Surrogate-model predictions for possibly hypothetical materials:

[ML-r2SCAN with HSE06 band edges] Al2Ca5P6 (No. 55), Bi(P) (remark: further charges may be stable): E(+1/0) - E_VBM = 0.3 eV
[ML-r2SCAN+rVV10] amorphous Si71Al21Co8 oxynitride with 32% N (remark: a learned potential made the glass): density = 2.9 g/cm^3
[ML-r2SCAN+rVV10 with HSE06 band edges] film of Pt(111) (Fm-3m) on Al4CO4(010) (Cmc2_1) (remark: this method failed a lab check): n-type Schottky barrier = 2.6 eV
[ML-DFT (r2SCAN)] amorphous Ta0.8Si0.2 (remark: a learned potential made the glass): per-atom formation energy = -0.1 eV per atom